Surrogate-model predictions

Hf(0001)/ScB2(10−11)
functional: ML-predicted r2SCAN+rVV10
remark: this method has passed no lab check, and failed one on pairs that react
interfacial work of separation: 3.4 J/m²

tetragonal Sn(100) on top of fcc Au(100)
functional: ML-predicted r2SCAN+rVV10
interfacial work of separation: 1.89 J/m²

hexagonal Mg(10-11) on top of TiO2(101) (I41/amd)
functional: ML-predicted r2SCAN+rVV10
remark: this method failed a lab check: work of separation
interfacial work of separation: 1.46 J/m²

hexagonal Hf5Si3(10-10) on top of HfO2(010) (Pbca)
functional: ML-predicted r2SCAN+rVV10
remark: this method failed a lab check: work of separation
interfacial work of separation: 2.76 J/m²

Im-3m Nb(100) on F-43m Li2AgSb(100)
functional: ML-predicted r2SCAN+rVV10
remark: this method failed a lab check: work of separation
interfacial work of separation: 2.07 J/m²

Fm-3m Pd(110) on P6/mmm YCu5(11-21)
functional: ML-predicted r2SCAN+rVV10
interfacial work of separation: 3.93 J/m²

orthorhombic BaCu2Se2(101) on top of trigonal Ge2Sb2Te5(0001)
functional: ML-predicted r2SCAN+rVV10
interfacial work of separation: 0.41 J/m²

orthorhombic Cu2SnTe3(121) on top of tetragonal Hf5Te4(100)
functional: ML-predicted r2SCAN+rVV10
interfacial work of separation: 1.07 J/m²

orthorhombic CaAg(010) on top of cubic ScPdSb(110)
functional: ML-predicted r2SCAN+rVV10
remark: this method failed a lab check: work of separation
interfacial work of separation: 1.66 J/m²

fcc Au(110) on top of rhombohedral Sb2Te3(0001)
functional: ML-predicted r2SCAN+rVV10
remark: this method failed a lab check: work of separation
interfacial work of separation: 0.97 J/m²

orthorhombic PdSi(011) on top of tetragonal BaHfN2(001)
functional: ML-predicted r2SCAN+rVV10
remark: this method failed a lab check: work of separation
interfacial work of separation: 1.26 J/m²

cubic Ca(111) on top of trigonal MgCl2(0001)
functional: ML-predicted r2SCAN+rVV10
remark: this method failed a lab check: work of separation
interfacial work of separation: 0.22 J/m²

α-BaCu2S2(001) on top of chalcopyrite AgGaTe2(110)
functional: ML-predicted r2SCAN+rVV10
interfacial work of separation: 0.8 J/m²

Pm-3m ZrIr3(111) on Pm-3m ScRh3(111)
functional: ML-predicted r2SCAN+rVV10
interfacial work of separation: 5.25 J/m²

hexagonal Ti(0001) on top of rhombohedral RbDyO2(0001)
functional: ML-predicted r2SCAN+rVV10
remark: this method failed a lab check: work of separation
interfacial work of separation: 0.43 J/m²

Pm-3m UO3(110) on F-43m InP(100)
functional: ML-predicted r2SCAN+rVV10
interfacial work of separation: 1.55 J/m²